However they are worded, all statements below give machine-learned estimates of the named method's results, not calculations or measurements. Some random noise has been added.

Going by estimated r2SCAN+rVV10, the relaxed separation energy per unit area for Ru(0001)/LaAlO<sub>3</sub>(10-14) with O at an areal density of 6.6 nm^-2 between film and substrate (remark: this method failed a lab check: a work of adhesion's change between two substrates) should be about 1.6 J/m².
Turning to quartz-type SiO<sub>2</sub>(0001) coated with W(110), with an amount of Al equivalent to 0.91 ML at the boundary (remark: not checked against measurements), the estimated r2SCAN work of separation (relaxed, with the impurity staying on whichever surface gives the lower energy) amounts to 0.2 J/m².
Property: overall cluster binding energy (all species neutral, positive when more stable than the fully separated parts); system: a vacancy whose nearest neighbours include three B and one Se in diamond cubic Si (Fd-3m); estimated HSE06 value: 4.8 eV.
Estimated HSE06 puts the binding energy (positive if they attract) (between neutral defects) for a defect pair of a Te atom occupying an O lattice site and a Mo interstitial in cassiterite (stannic oxide) at 0.27 eV.
Turning to the Pd(111)-on-Mo<sub>2</sub>C(111) interface carrying a sheet density of 1.1e15 B atoms per cm² (remark: this method has passed no lab check, and failed one on pairs that react), the estimated r2SCAN+rVV10 impurity-modified work of separation amounts to about 4.0 J/m².
The work of separation for an overlayer of Nb(110) on Mo<sub>2</sub>C(111) with C at a dose of 5.1e14 cm^-2 at the buried interface (remark: this method has passed no lab check, and failed one on pairs that react), according to estimated r2SCAN+rVV10, is 4.55 J/m².
Estimated HSE06 puts the E_b (neutral pair from neutral constituents, isolated defects minus complex) for Bi on Se's site next to Br on Se's site in 2H-WSe2 (P63/mmc) at about 1.33 eV.
In estimated r2SCAN, the interface segregation energy (lowest-energy interface site minus semiconductor bulk site) associated with the P-on-Ge substitution at the boundary between Ge(001) and a film of Ti<sub>2</sub>N (remark: an idealized interface) is about -1.3 eV.
Estimated HSE06 | the dopant-decorated vacancy Sn2ZnV in diamond cubic Si (Fd-3m) | full dissociation energy (cost of separating the cluster into a vacancy and individual dopants, all neutral) | 3.3 eV
The sequential binding energy (energy with which the preformed neutral cluster holds one further neutral interstitial) obtained with estimated HSE06 for the vacancy-dopant cluster Ga4V in diamond-cubic Ge (Fd-3m) with the Al_i defect attached is about 4.2 eV.
For the pairing energy (neutral defects, positive = bound) for As on Ge's site next to interstitial Ag in diamond-cubic Ge (Fd-3m), the estimated HSE06 value is about 0.58 eV.
In the case of Rh(111) on Li<sub>2</sub>CO<sub>3</sub>(001) with 8.5 atoms of S per square nanometre where the two meet (remark: this method failed a lab check: a work of adhesion's change between two substrates), the relaxed interfacial work of separation from estimated r2SCAN+rVV10 is 0.44 J/m².
Within estimated HSE06, the binding energy (neutral defects, positive = bound) for the hydrogen-boron pair (H_O–B_i) in ceria (cerium dioxide) comes to 1.7 eV.
The estimated HSE06 result for the binding energy (positive if they attract) (between neutral defects) of W on N's site next to interstitial Ti in Si2N2O (Cmc21) is 4.16 eV.
Within the estimated r2SCAN approximation, the relaxed work of adhesion for RuAl(110) bonded to YB<sub>2</sub>(10-11) with B at a dose of 2.1e14 cm^-2 in between (remark: not checked against measurements) takes the value about 3.3 J/m².
